Estimates for ideal, clean interfaces

ML-predicted r2SCAN+rVV10 predicts that Na(100) [Im-3m] on top of W2B(211) [I4/mcm] has a separation work of 1.44 J/m².

ML-predicted r2SCAN+rVV10 gives LaRh(111) [Cmcm] on top of YPd3(100) [Pm-3m] a separation work of 2.96 J/m².

ML-predicted r2SCAN+rVV10 predicts that MnIr(110) [P4/mmm] on top of GaAs(111)B [F-43m] (remark: this method failed a lab check: work of separation) has a separation work of 2.64 J/m².

ML-predicted r2SCAN+rVV10 predicts that TaO2(110) [P42/mnm] on top of YGa2(0001) [P6/mmm] has a separation work of 2.83 J/m².

ML-predicted r2SCAN+rVV10 predicts that BaTe3(001) [P-421m] on top of NaInS2(10-14) [R-3m] has a separation work of 0.25 J/m².

ML-predicted r2SCAN+rVV10 gives R-3m RbSmSe2(10-14) on I-42d CuInTe2(110) a separation work of 0.43 J/m².

ML-predicted r2SCAN+rVV10 gives WSi2(001) [I4/mmm] on top of KPrS2(0001) [R-3m] (remark: this method failed a lab check: work of separation) a separation work of 0.28 J/m².

ML-predicted r2SCAN+rVV10 predicts that Na(100) [Im-3m] on top of Ba3SnO(100) [Pm-3m] has a separation work of 0.73 J/m².

ML-predicted r2SCAN+rVV10 gives ZnAs(010) [Pbca] on top of Cu3VSe4(110) [P-43m] a separation work of 0.86 J/m².

ML-predicted r2SCAN+rVV10 predicts that Fm-3m ScSb(100) on P41212 Ti5Si4(001) has a separation work of 1.82 J/m².

ML-predicted r2SCAN+rVV10 gives Fe(110) in contact with LaB6(111) (remark: this method has passed no lab check, and failed one on pairs that react) an ideal work of separation (W_sep) of 2.97 J/m².

ML-predicted r2SCAN+rVV10 predicts that SrUO4(01-12) [R-3m] on top of Bi2O2Te(101) [I4/mmm] has a separation work of 0.63 J/m².

ML-predicted r2SCAN+rVV10 gives AlB2(10-11) [P6/mmm] on top of Pd(111) [Fm-3m] a separation work of 3.98 J/m².

ML-predicted r2SCAN+rVV10 gives VB2(10-11) [P6/mmm] on top of AuZn(110) [Pm-3m] a separation work of 2.2 J/m².

ML-predicted r2SCAN+rVV10 predicts that Pnma IrGe(001) on C2/c Ta2O5(100) (remark: this method failed a lab check: work of separation) has a separation work of 0.84 J/m².

ML-predicted r2SCAN+rVV10 predicts that W(111) [Im-3m] on top of LaRu2(111) [Fd-3m] has a separation work of 3.98 J/m².

ML-predicted r2SCAN+rVV10 gives TiAl3(001) [I4/mmm] on top of Cu2GeSe3(010) [Cc] (remark: this method failed a lab check: work of separation) a separation work of 2.11 J/m².

ML-predicted r2SCAN+rVV10 predicts that KLaTe2(0001) [R-3m] on top of MgO2H2(0001) [P-3m1] has a separation work of 0.38 J/m².

ML-predicted r2SCAN+rVV10 predicts that Nb4O5(201) [P42/nmc] on top of CrI3(0001) [R-3] (remark: this method failed a lab check: work of separation) has a separation work of 0.65 J/m².

ML-predicted r2SCAN+rVV10 gives Pnma TiB(001) on Pbcn Rh2S3(100) (remark: this method failed a lab check: work of separation) a separation work of 3.63 J/m².

ML-predicted r2SCAN+rVV10 gives Fd-3m Ag2MoO4(111) on Fdd2 PtF4(110) a separation work of 1.36 J/m².

ML-predicted r2SCAN+rVV10 predicts that Ir(110) [Fm-3m] on top of Hf2Te(001) [C2/m] has a separation work of 3.47 J/m².

ML-predicted r2SCAN+rVV10 predicts that Ta2Se3(10-1) [P21/m] on top of SrAg5(11-21) [P6/mmm] has a separation work of 0.97 J/m².

ML-predicted r2SCAN+rVV10 gives Mo2GaC(0001) [P63/mmc] on top of ErMg(111) [Pm-3m] a separation work of 3.74 J/m².